At the ML-r2SCAN+rVV10 level, SrSe$_2$ (space group C2/m, no. 12) shows an effective mass of electrons of 0.30 m0.

According to ML-r²SCAN, PdHf3Cr4 (space group R3m) has an intraband plasma frequency of 2.38 eV.